Within ML-HSE06 hybrid DFT, silicon titanium aluminum oxide glass (Si$_{0.35}$Ti$_{0.35}$Al$_{0.3}$O$_{1.85}$) (remark: a learned potential made the glass) is found to have an estimated E$_{g}$ including tail states of 4.35 eV.
Within ML-HSE06 hybrid DFT, S-As glass (8 at.% As, balance S) (remark: a learned potential made the glass) is found to have an estimated E$_{gap}$ (excl. tail states) of 3.20 eV.
Within ML-r²SCAN+D3, amorphous Ge37As7S30Te26 (remark: a learned potential made the glass) is found to have an estimated E$_{gap}$ (excl. tail states) of 1.28 eV.
amorphous Si83Sc10Al7 oxide was studied in ML-HSE06 hybrid DFT (remark: a learned potential made the glass), where its estimated E$_{g}$ including tail states equals 5.95 eV.
Within ML-HSE06 hybrid DFT, amorphous Si61Al39 oxynitride with 10% N (remark: a learned potential made the glass) is found to have an estimated E$_{g}$ including tail states of 4.99 eV.
amorphous Y43Ge38Sc14Ta5 oxide was studied in ML-HSE06 hybrid DFT (remark: a learned potential made the glass), where its estimated E$_{g}$ including tail states equals 5.00 eV.
Within ML-r²SCAN+D3, S-Ge-Si glass (34 at.% Ge and 26 at.% Si, balance S) (remark: a learned potential made the glass) is found to have an estimated E$_{gap}$ (excl. tail states) of 1.60 eV.
Within ML-HSE06 hybrid DFT, amorphous Si72Ti14La14 oxide (remark: a learned potential made the glass) is found to have an estimated E$_{g}$ including tail states of 4.90 eV.
Within ML-HSE06 hybrid DFT, Y-doped Ga$_{2}$O$_{3}$ glass (17 cation % Y) (remark: a learned potential made the glass) is found to have an estimated E$_{g}$ including tail states of 4.30 eV.
As-S-Sb-Se glass (17 at.% S, 13 at.% Sb and 10 at.% Se, balance As) was studied in ML-r²SCAN+D3 (remark: a learned potential made the glass), where its estimated E$_{gap}$ (excl. tail states) equals 1.36 eV.
Within ML-HSE06 hybrid DFT, GeTaON glass (27.3 at.% Ge, 6.4 at.% Ta, 57.7 at.% O and 8.6 at.% N) (remark: a learned potential made the glass) is found to have an estimated E$_{g}$ including tail states of 3.86 eV.
Te-As-Ga glass (20 at.% As and 9 at.% Ga, balance Te) was studied in ML-HSE06 hybrid DFT (remark: a learned potential made the glass), where its estimated E$_{gap}$ (excl. tail states) equals 1.26 eV.